Approximate values from a learned model for possibly hypothetical materials (not simulated directly):

Crystal & Symmetry & Method & Total (electronic + ionic) dielectric constant \\
\hline
BaInKMoO$_6$ & F$\bar{4}$3m & ML-r²SCAN & 28.9 \\
F$_{12}$K$_3$LuY$_2$ & P$\bar{1}$ & ML-r²SCAN & 7.8 \\
Cr$_2$S$_6$Sr$_3$ & R$\bar{3}$c & ML-r²SCAN & 14.8 \\
BaTi2ZnCo3O9 & Amm2 & ML-r2SCAN+U and HSE06 & 18.9 \\
Fe$_2$HLiMo$_4$O$_{16}$ & P2$_1$ & ML-HSE & 10.3 \\
Ca13HgTe2O20 & P1 & ML-r2SCAN+U and HSE06 & 12.3 \\
Ca$_3$CoO$_6$Rh & R$\bar{3}$c & ML-r2SCAN0 & 14.2 \\
CrCuO$_6$S$_2$ & C2/m & ML-r2SCAN+U, with HSE06's ε∞ & 6.9 \\
NaSrVO4 & Cmcm & ML-r²SCAN & 11.3 \\
Nd3Si2S8I & C2/c & ML-r2SCAN+D4 & 13.9 \\
CaO$_9$SeY$_2$Zr & P2$_1$ & ML-r²SCAN & 18.4 \\
Al$_2$S$_2$Te$_2$Zn & P1 & ML-r2SCAN and r2SCAN+rVV10 & 8.9 \\
Li2(BH4)(CH2) & R-3 & ML-r²SCAN & 5.25 \\
NO$_4$Sn & P$\bar{3}$m1 & ML-r2SCAN+U and HSE06 & 12.5 \\
Ca$_7$Ge$_2$S$_3$Se$_{35}$Si$_{14}$ & P$\bar{1}$ & ML-r2SCAN and r2SCAN+rVV10 & 9.2 \\
antimony tribromide & P$\bar{3}$1m & ML-r2SCAN and r2SCAN+rVV10 & 19.7 \\
BiNaO$_6$Pt$_2$ & R$\bar{3}$ & ML-r²SCAN & 15.2 \\
LaFe12O19 & P63/mmc & ML-r2SCAN+U and HSE06 & 20.7 \\
potassium lutetium tungstate & P$\bar{4}$n2 & ML-r²SCAN & 11.8 \\
AgBaDySe$_3$ & Cmcm & ML-r2SCAN and r2SCAN+rVV10 & 15.2 \\
AlSbO4 & I-4 & ML-r2SCAN and HSE06 & 3.92 \\
InNaSe$_6$Sn$_2$ & Cc & ML-HSEsol & 9.3 \\
KNiAsO4 & Pna21 & ML-r2SCAN+U and HSE06 & 7.0 \\
HgZn5Si6P12 & C2/c & ML-r2SCANh & 11.6 \\